Properties predicted by machine learning:

With ML-r²SCAN+rVV10, we obtain for CsCu2I4Li (space group I222) a universal elastic anisotropy index of 1.10.